Within ML-DFT (r2SCAN), a crystalline Au<sub>3</sub>Cu/a-HfO<sub>2</sub> gate stack (remark: a learned potential made the glass; this method failed a lab check) is found to have an effective work function of 4.88 eV.
Within ML-r2SCAN+rVV10, the KIO<sub>2</sub>F<sub>2</sub>(010) surface (Pca2<sub>1</sub>, No. 29) is found to have an ionization energy of 7.61 eV.